Properties predicted by machine learning for real and hypothetical materials.

* ordered SrTe0.5S0.5 in R-3m, #166: ML-r2SCAN+rVV10 hydrostatic bulk modulus 44 GPa
* CaInNiBIr in Immm, #71: ML-DFT-r2SCAN hydrostatic bulk modulus 111 GPa
* Ca2Ag3Au4In in P-4m2: ML-DFT-r2SCAN hydrostatic bulk modulus 75 GPa
* Ag5Sn3F14 in Cccm, #66: ML-r2SCAN+U hydrostatic bulk modulus 39 GPa
* PrTbEr2S6 in P21/m, #11: ML-r2SCAN+rVV10 hydrostatic bulk modulus 82 GPa
* Ba4CaAu2O8 in I4/mmm, #139: ML-DFT-r2SCAN hydrostatic bulk modulus 87 GPa
* Ta5B6 in Cmmm: ML-DFT-r2SCAN hydrostatic bulk modulus 312 GPa
* AuCr2 in P63/mmc, #194: ML-DFT-r2SCAN hydrostatic bulk modulus 109 GPa
* Zn4InGaO7 in P-42m, #111: ML-r2SCAN+U+rVV10 hydrostatic bulk modulus 155 GPa
* Be6Co2SO12 in P21/c: ML-r2SCAN+U hydrostatic bulk modulus 190 GPa
* V5Ru2 in C2/m, #12: ML-DFT-r2SCAN hydrostatic bulk modulus 245 GPa
* Zr2N in Pn-3m, #224: ML-DFT-r2SCAN hydrostatic bulk modulus 175 GPa